Crystal  Method  Remark  Result
interface of Si0.5Ge0.5 with Si0.8125Ge0.1875, (110) orientation, at the in-plane lattice constant of Si0.75Ge0.25  ML-HSE06+SOC  this method failed a lab check  band offset VBM(Si0.5Ge0.5) − VBM(Si0.8125Ge0.1875) 0.31 eV
interface of In0.4375Ga0.5625P with Al0.8125Ga0.1875As0.375Sb0.625, (001) orientation, at the in-plane lattice constant of GaSb  ML-HSE06+SOC  this method failed a lab check  band offset VBM(In0.4375Ga0.5625P) − VBM(Al0.8125Ga0.1875As0.375Sb0.625) -0.16 eV